Estimates from a network trained on simulations (not calculations).

According to ML-r2SCAN+rVV10, Pnma Cr3C2(001) on Fd-3m La2Zr2O7(110) (remark: this method failed a lab check) has a work of separation W_sep of 1.29 J m⁻².
According to ML-r2SCAN+rVV10, an orthorhombic GeS(001)/orthorhombic CsPbBr3(010) stack (remark: this method failed a lab check) has a work of separation W_sep of 0.30 J m⁻².